{"compound": "Mg5Au3", "space_group": "P63/mcm", "method": "ML-DFT (r2SCAN)", "CIELAB lightness L*": 93.1}
{"compound": "V12As3PO24", "space_group": "C2", "method": "ML-r2SCAN+U", "average volume per atom [Å3/atom]": 11.9}